Surrogate-model predictions

silicon, Ag on Si's site next to interstitial N; ML-HSE06 (remark: shallow levels aren't counted); +1/0 ionization level above the VBM: 0.21 eV
HfZrO4 (space group Pc), Se on O's site next to interstitial Be, an ordered alloy; estimated HSE06 (remark: shallow levels aren't counted); thermodynamic charge transition level (+8/+6) from the valence band: 0.57 eV
baddeleyite-type HfO2, N_i interstitial beside Al replacing a Hf atom; ML-HSE06 (remark: shallow levels aren't counted); transition level for +1/0 relative to the VBM: 2.59 eV
β-Si3N4, S substituting for N next to a Si vacancy; ML-predicted HSE06 (remark: shallow levels aren't counted); E(0/-1) − E_VBM: 1.51 eV
wurtzite ZnO, Se_O-Te_O pair; estimated HSE06 (remark: shallow levels aren't counted); +2/+1 thermodynamic level (from VBM): 0.57 eV
rutile TiO2, substitutional lithium on the titanium sublattice paired with nickel in place of one titanium atom; surrogate HSE06 (remark: shallow levels aren't counted); transition level for -4/-5 relative to the VBM: 1.21 eV
2H-WSe2, Sc on the W sublattice in the first coordination shell of the Sr_W substitutional defect; ML-estimated HSE06 (remark: shallow levels aren't counted); transition level above valence band (0/-1): 0.55 eV
4H-SiC, As on C's site next to Bi on Si's site; ML-estimated HSE06 (remark: shallow levels aren't counted); energy of the +2/0 transition above the valence band top: 1.8 eV
monoclinic ZrO2 (space group P21/c), La_Zr-Ni_i complex; ML-estimated HSE06 (remark: shallow levels aren't counted); ε(0/-1) − E_V: 3.37 eV
cassiterite (SnO2), Sb_Sn-Sr_Sn pair; surrogate HSE06 (remark: shallow levels aren't counted); transition level above valence band (+1/0): 0.54 eV
rock-salt MgO, substitutional Be on the Mg site in the first coordination shell of a single P atom replacing O; estimated HSE06 (remark: shallow levels aren't counted); energy of the +3/+1 transition above the valence band top: 1.67 eV
β-Ga2O3, Mo on Ga's site next to P on O's site; ML-HSE06 (remark: shallow levels aren't counted); thermodynamic 0/-1 level above the valence band: 3.74 eV
bixbyite In2O3, W-on-In substitution with the O monovacancy as its nearest neighbour; ML-estimated HSE06 (remark: shallow levels aren't counted); +3/+2 thermodynamic level (from VBM): 2.29 eV
theta-Al2O3, Mg on Al's site next to interstitial F; ML-estimated HSE06 (remark: shallow levels aren't counted); transition level above valence band (+1/0): 0.18 eV
germanium, Zn on Ge's site next to Zn on Ge's site; surrogate HSE06 (remark: shallow levels aren't counted); transition level above valence band (-2/-3): 0.49 eV
hexagonal BN, In_B substitution next to substitutional indium on the boron sublattice; ML-HSE06 (remark: shallow levels aren't counted); location of ε(-1/-2) above the valence band edge: 4.94 eV